Machine-learned estimates follow: all values approximate what the named method would give, and none is a calculation or measurement. Some random noise has been added.

For the C₄₉-TiSi₂ (C49)/Ge(111) heterointerface hosting the Te_Ge substitutional defect (remark: an idealized interface), ML-predicted r2SCAN meta-GGA gives the solute segregation energy (energy with the dopant at its preferred interface site less that with it in the semiconductor) as about -2.74 eV.
The ML-predicted r2SCAN meta-GGA value of the bulk-to-interface transfer energy (dopant energy at the best interface site minus that in the semiconductor) for zinc on the Si sublattice located at the Si(001)/a-Si₀.₉Ge₀.₁O₂ boundary (remark: an idealized interface; a learned potential made the glass) is about -1.11 eV.
The value we adopt for the ML-predicted r2SCAN meta-GGA interfacial segregation energy of the a-Tb₂O₃/Si(001) heterointerface hosting ruthenium at an interstitial site (remark: an idealized interface; a learned potential made the glass) is -0.60 eV.
With the ML-predicted r2SCAN meta-GGA functional, the segregation energy (negative when the best interface site is more stable than a site inside the semiconductor) for the Re/Si(110) heterointerface hosting a single scandium interstitial (remark: an idealized interface) works out to -2.4 eV.
Note that the ML-predicted r2SCAN meta-GGA interfacial segregation energy for one boron atom in an interstitial position at the junction of Ir (fcc) and SiGe(110) (remark: an idealized interface) is about -2.6 eV.
According to ML-predicted r2SCAN meta-GGA, the segregation energy (minimum dopant energy over interface sites minus its energy within the semiconductor) for the Be (hcp)/Si(110) interface with one vanadium atom in an interstitial position (remark: an idealized interface) equals -2.1 eV.
